Rough figures, taken from calculations and perturbed at random.

Going by approximate r2SCAN+rVV10 with HSE06 band edges, the VBO (film − the substrate) for the TiS3(001)/Bi4Ge3O12(100) heterointerface should be about 3.0 eV.
Turning to the InSb(111)A/cubic HfO2(111) heterointerface, the approximate r2SCAN+rVV10 with HSE06 band edges VBO (film − the substrate) amounts to 5.0 eV.
Note on the Be2C(111)/ScN(100) heterointerface: VBO (film − the substrate) with approximate r2SCAN+rVV10 with HSE06 band edges is about 0.19 eV.
With approximate r2SCAN+rVV10 with HSE06 band edges, the VBO (film − the substrate) for P63/mmc MoS2(0001) on Cmc21 Si2N2O(100) is about 4.40 eV.
Q: What is the approximate r2SCAN+rVV10 with HSE06 band edges VBO (film − the substrate) for P42/mbc PdSe(001) on I-42m Cu2WS4(001)? A: about 0.98 eV.
The VBO (film − the substrate) obtained with approximate r2SCAN+rVV10 with HSE06 band edges for Pnma GeS(100) on R-3m MgCN2(11-20) is about 1.16 eV.
In approximate r2SCAN+rVV10 with HSE06 band edges, the VBO (film − the substrate) associated with Fm-3m HfO2(111) on P-3m1 ZrS2(0001) is -0.56 eV.
This section concerns the BaNiF6(11-20)/CsCuO(110) heterointerface, whose VBO (film − the substrate) in approximate r2SCAN+rVV10 with HSE06 band edges is -2.50 eV.
Result for the Sr2B2O5(001)/YCrO3(100) heterointerface, approximate r2SCAN+rVV10 with HSE06 band edges level, VBO (film − the substrate): about -1.0 eV.
The approximate r2SCAN+rVV10 with HSE06 band edges result for the VBO (film − the substrate) of I4/mcm KInTe2(110) on P-3m1 Mg3Nb6O11(10-10) is about -0.95 eV.
Approximate r2SCAN+rVV10 with HSE06 band edges VBO (film − the substrate) for the Ag2SiS3(10-1)/PbTi3O7(001) heterointerface: about 0.2 eV.
The approximate r2SCAN+rVV10 with HSE06 band edges number for the VBO (film − the substrate) of the HgCdTe2(001) [zincblende (100)]/SrSe(100) heterointerface is 0.8 eV.
The approximate r2SCAN+rVV10 with HSE06 band edges result for the VBO (film − the substrate) of the Sr3P2O8(0001)/Ta2O5(100) heterointerface is 0.37 eV.
